Estimates, from a fitted model

# ML-estimated band gap [electronvolts]; ML-estimated Debye temperature θ_D [K]; ML-estimated bulk modulus [gigapascals]; ML-estimated heat of formation [eV/atom]; ML-estimated thermal conductivity [W/m·K]
K0.6Li0.4BiAs2Se6: 1.12 164 24.9 -0.38 0.51
S2 Tl1 Yb1: 1.73 194 50 -1.52 1.36
F10 Hg1 Sc3: 6.13 354 74 -3.79 1.87
Ag1 Cl5 Fe2 O1: 1.98 190 27.3 -1.04 1.31
Cs1.7Na0.3DyCu3Te4: 1.23 169 29.0 -0.88 0.64
Sb0.63Bi0.37SeI: 1.45 134 22.5 -0.31 0.63
Cd0.9Hg0.1Te: 1.11 156 40.6 -0.47 1.60
BaZn0.05Cu1.95SnS4: 1.99 274 55 -0.96 1.00
Rb0.8Fe1.5Ba0.1SeS: 0.80 202 26.5 -0.90 1.52
Mg3La0.04Al1.96Si3O12: 7.59 792 171 -3.27 4.33
In0.99Ga0.01P: 1.39 304 69 -0.36 33.5
Al1 I1 Te1: 3.04 136 14.5 -0.71 1.85
Pb0.24Cd0.76I2: 2.87 115 16.8 -0.66 0.410
Sr0.85Ba0.15O: 5.09 392 89 -3.03 2.98
Li2SeO2: 3.63 364 41.2 -1.63 2.49
Ba3 Nd2 O12 Si3: 6.15 398 101 -3.50 1.83
Cd2.94Pb0.06CoO4: 2.18 343 148 -1.29 3.76
Zn0.97Be0.03SnSb2: 0.36 241 52 -0.10 3.10
Nd1 P3 Zn3: 0.50 352 73 -0.74 3.24
BiSeBr0.97F0.03: 1.45 134 25.3 -0.54 0.72
Ge1 H7 Sr1 Y3: 1.44 445 62 -0.71 10.3
Al2 Ba1 P4 Zn2: 1.58 359 62 -0.75 1.96
Ba1 Cs2 P2 S6: 4.11 166 18.4 -1.30 0.69
HY0.4Fe1.6O5: 0.91 535 127 -1.59 3.56
Cl1 Cu3 P3 S10: 2.13 236 24.9 -0.36 1.31
Au4 B1 Br3 O2: 1.96 111 26.0 -0.47 0.80
As1 Br1 S4 Sn3: 1.72 198 24.1 -0.49 0.92
Ag0.94Na0.06Cl: 3.16 154 40.4 -0.71 0.488
CsSn0.81Ge0.19Br3: 1.88 135 16.7 -1.35 0.433
Sr2CP0.2N1.8Cl2: 4.83 243 40.4 -1.71 1.77
Hg3SbSe4Br: 2.02 133 26.5 -0.33 0.350
B12 Gd3 In1 O3: 1.36 586 174 -1.13 9.3